{"compound": "In2SnTe2O10", "space_group": "Cm", "system": "at 300 K", "method": "ML-r²SCAN+U", "lattice thermal conductivity (k_L) [W/(m K)]": 4}
{"compound": "SnAu2S2", "space_group": "Pca21", "system": "at 300 K", "method": "ML-r²SCAN+rVV10", "lattice thermal conductivity (k_L) [W/(m K)]": 0.9}